{"compound": "K2LiInF6", "space_group": "Fm-3m", "method": "ML-DFT-r2SCAN", "predicted band gap [eV]": 6.62}